Estimates, from a fitted model

compound | ML-estimated bulk modulus B [gigapascals]
PrMo2Al2C (praseodymium molybdenum aluminum carbide): 142
Y2Si0.95Se0.05P4O15: 86
Ga2HgO4 (gallium mercury oxide): 160
Zn0.82Fe0.18Se (zinc iron selenide): 59
LaIr4Sb12: 106
Si4Se15: 13.7
Ta0.49W0.51B (tantalum tungsten boride): 338
P0.04As1.96S3: 14.2